Learned estimates of DFT results for known or invented materials:

Within ML-r2SCAN+U, monoclinic FrRhO<sub>2</sub> [C2/m] is found to have a formation energy of -1.12 eV/atom.